Surrogate-model predictions

hexagonal InN(101̄0)/tetragonal BiOBr(001) stack by ML-r²SCAN+rVV10 → interfacial work of separation 0.38 J/m2
CsCl-type PrMg(110)/tetragonal Nb₃B₂(100) stack by ML-r²SCAN+rVV10 → interfacial work of separation 2.83 J/m2
monoclinic TaON(100)/orthorhombic CaTiO₃(100) stack by ML-r²SCAN+rVV10 → interfacial work of separation 1.37 J/m2
P63mc CuI(10-10) on P63/mmc LaSeF(0001) by ML-r²SCAN+rVV10 → interfacial work of separation 0.45 J/m2
tetragonal MoB(001)/monoclinic NdS₂(100) stack by ML-r²SCAN+rVV10 (remark: this method failed a lab check: work of separation) → interfacial work of separation 1.46 J/m2
orthorhombic NiGe(001)/hexagonal Co(101̄0) stack by ML-r²SCAN+rVV10 → interfacial work of separation 3.11 J/m2
P63/mmc Ti3SiC2(0001) on Pnma MgB4(001) by ML-r²SCAN+rVV10 (remark: this method failed a lab check: work of separation) → interfacial work of separation 4.75 J/m2
trigonal Ge₂As₂Te₅(0001)/cubic InP(111)A stack by ML-r²SCAN+rVV10 → interfacial work of separation 0.4 J/m2